# Approximate values from a learned model for real and hypothetical materials (not calculations)

Formula	Symmetry	Method	Atomisation energy per atom [eV per atom]
Li2MoTe3	Pma2	ML-r2SCAN	3.18
C20H25NO5	P1	ML-r2SCAN+rVV10	4.80
FeGa2Ni4Pt5Ti4	P4/mmm	ML-r2SCAN	5.44
Mn2SiY	R3m	ML-r2SCAN	4.22
Au9LaSi6Sr2	Imma	ML-r2SCAN	4.16
Au4Ga2NYb	R-3m	ML-r2SCAN	3.65
Zn6RuPt5	P-62m	ML-r2SCAN	4.04
LaRuIrBi2	R-3	ML-r2SCAN	4.68
GaH16N2O8Si12	C2/m	ML-r2SCAN+rVV10	4.44
C3N6Nb7	P-31m	ML-r2SCAN	7.06
Ba2MoNi7Sb6	P4/mmm	ML-r2SCAN	3.95
CaNi10Sr	Pmmm	ML-r2SCAN	4.25
C4H8CaO10P2	P2/c	ML-r2SCAN+rVV10	4.92
As4GeIn2Zn	I-42m	ML-r2SCAN+rVV10	3.17
BeCdTe2	Pca21	ML-r2SCAN+rVV10	3.03
Ca3La3Zn15Co4Pt21	P1	ML-r2SCAN	4.57
C2Hf4In	P63/mmc	ML-r2SCAN	6.97
Ag8Al4Y	I4/mmm	ML-r2SCAN	3.36
F6UZn3	P21/c	ML-r2SCAN+rVV10	4.25
CsCl-type FNa	-	ML-r2SCAN	3.70
CaLaRhZn	R3m	ML-r2SCAN+rVV10	3.93
Mn2N2Pd	I4/mmm	ML-r2SCAN	4.39
HfPt2Sc12Zn10	P3m1	ML-r2SCAN	3.74
Ba6Te26V13	Pm	ML-r2SCAN+rVV10	4.10